Crystal; Space group; Case; Functional; Remark; Result
orthorhombic CrHfSi; Pnma; -; ML-DFT (r2SCAN); -; formation energy -0.59 eV per atom
monoclinic MnN3; C2/m; (5 1 -2) slab; ML-DFT (r2SCAN); -; electron work function 4.33 eV
Si1−xGex (x = 0.375)–Si1−xGex (x = 0.5) heterointerface, pseudomorphic on GaSb(001); -; -; ML-HSE06 + SOC; this method failed a lab check; VBM of Si0.625Ge0.375 relative to Si0.5Ge0.5 -0.04 eV
triclinic C20H11ClN2O2; P-1; -; ML-r2SCAN+rVV10; -; hole effective mass mh* 7.2 m_e